Machine-learning estimates, not calculations

formula & theory & work of separation [J/m^2] \\
\hline
tetragonal WSi$_{2}$(001) on top of cubic NbO(100) & ML-predicted r2SCAN+rVV10 & 3.72 \\